Task: estimate the ML-r2SCAN result for Ni19S30 (No. 2).
Answer: magnetisation 0.02 T

Task: estimate the ML-r2SCAN+U result for Fe5Mo(PO4)6 (No. 1).
Answer: magnetisation 0.10 T